## Al4Ba6O15Y2 (C2)
ML-r²SCAN results
hole mass: 8 m_e

## BrIO14SeTl2W (P21)
ML-r²SCAN+rVV10 results
hole mass: 6 m_e

## DyNa2O8PW (Ibca)
ML-r²SCAN results
hole mass: 14 m_e

## AgSe8Y5 (F-43m)
ML-r²SCAN+rVV10 results
hole mass: 1.6 m_e

## BiRbTe3Zn (Cmcm)
ML-r²SCAN+rVV10 results
hole mass: 0.5 m_e

## BaCe2CdN4 (Cmcm)
ML-r²SCAN results
hole mass: 1.7 m_e

## Be3Mg8Mo4O24Sr (P-1)
ML-r²SCAN results
hole mass: 9 m_e

## As2In4Se9 (P21/m)
an ML model of a calculation of effective masses (r²SCAN on HSE06+D3's structure, without spin-orbit coupling) results
average hole effective mass: 1.4 m_e

## Ca2Cr5Hf5La8O30 (P-1)
ML-r²SCAN+U results
hole mass: 8 m_e

## Ac7Al7H45Pr (R-3m)
ML-r²SCAN results
hole mass: 1.5 m_e

## Ca6SSeTe4 (I4/m)
ML-r²SCAN+rVV10 results
hole mass: 0.6 m_e

## Br2Cl4GeRb2 (I4/mmm)
ML-r²SCAN+rVV10 results
hole mass: 1.6 m_e

## Cs2N12Pd (P21/c)
ML-r²SCAN results
hole mass: 13 m_e

## Cl2Cs3I (P-3m1)
ML-r²SCAN+rVV10 results
hole mass: 5 m_e

## H2LuO2Y (P4mm)
ML-r²SCAN results
hole mass: 1.0 m_e

## Am2As6BaLa2O20 (P-1)
ML-r²SCAN results
hole mass: 48 m_e

## Nb2Al2Mo4W3O27 (P-1)
ML-r²SCAN+U results
hole mass: 6 m_e

## AlO8RbW2 (P-3m1)
ML-r²SCAN results
hole mass: 3.1 m_e

## Al2Cd2S5 (R3m)
ML-r²SCAN+rVV10 results
hole mass: 1.3 m_e

## HMnO3Ti (Cmc21)
ML-r²SCAN+U results
hole mass: 5 m_e

## CrFe3NO12Ta3 (P1)
ML-r²SCAN+U results
hole mass: 15 m_e

## O9PbS3 (P21)
ML-r²SCAN results
hole mass: 9 m_e

## Cl10Mn3RbSrTl (C2/c)
ML-r²SCAN+U+rVV10 results
hole mass: 10 m_e

## Bi4SnTe7 (P-3m1)
ML-HSE06 + SOC results
hole mass: 0.22 m_e